# ML estimates

formula & space group & system & functional & remark & result \\
\hline
amorphous Y72B28 oxide & - & - & ML-r2SCAN+rVV10 & a learned potential made the glass & Young's modulus 104 GPa \\
Ir$_{4}$Rh$_{4}$CaY & No. 65 & (221) surface & ML-RPBE & - & E$_{ads}$ of CH$_{3}$ (RPBE) 0.4 eV \\
Y$_{0.5}$Ga$_{0.32}$Ge$_{0.1}$Al$_{0.08}$O$_{1.55}$ glass & - & - & ML-r2SCAN+rVV10 & a learned potential made the glass & density (d) 5.0 g/cc \\
crystalline CoN/amorphous HfSiO$_{4}$ interface, with 2 interfacial O atoms per nm² & - & - & ML-DFT (r2SCAN) & a learned potential made the glass; this method failed a lab check & gate electrode EWF 5.1 eV \\
P$_{3}$O$_{10}$Sb & No. 115 & (001) surface & ML-r2SCAN+rVV10 & - & surface energy per unit area 0.5 J m⁻² \\
Sr$_{x}$Pb$_{1-x}$SnO$_{3}$ (x = 0.5)/CaHf$_{x}$Ti$_{1-x}$O$_{3}$ (x = 0.25) heterostructure, strained to KNbO$_{3}$ (001) & - & - & an ML model of a dielectric-dependent hybrid with spin–orbit coupling & this method failed a lab check & ΔE$_{c}$ (CaHf$_{0.25}$Ti$_{0.75}$O$_{3}$ relative to Sr$_{0.5}$Pb$_{0.5}$SnO$_{3}$) -0.1 eV \\
hexagonal CdS(11$\bar{2}$0)/perovskite GdScO$_{3}$(110) interface & - & - & ML-r2SCAN+rVV10 with HSE06 band edges & 4f levels left out & ΔE$_{v}$ (CdS relative to GdScO$_{3}$) 0.9 eV \\
LiGeNbO$_{5}$ & No. 2 & (110) surface & ML-r2SCAN+rVV10 & - & E$_{vac}$ − E$_{VBM}$ 7.5 eV \\
Mo$_{3}$SrO$_{10}$ & No. 14 & - & ML-r2SCAN+U & - & B$_{0}$ 56 GPa \\
Si0.625Ge0.375/Ge0.9375Sn0.0625 on Si(001) & - & - & ML-HSE06 with spin–orbit coupling & this method failed a lab check & ΔE$_{v}$ (Si$_{0.625}$Ge$_{0.375}$ relative to Ge$_{0.9375}$Sn$_{0.0625}$) -0.8 eV \\
Ge$_{0.27}$Si$_{0.04}$Se$_{0.69}$ glass & - & - & ML-r2SCAN with HSE06's shift & a learned potential made the glass; this method failed a lab check & predicted band gap energy by the Tauc method 1.6 eV \\
KHfAlO$_{x}$N$_{y}$ glass (K:Hf:Al = 53:37:10, O:N = 83:17) & - & - & ML-r2SCAN+rVV10 & a learned potential made the glass & formation energy E$_{f}$ -2.6 eV atom⁻¹ \\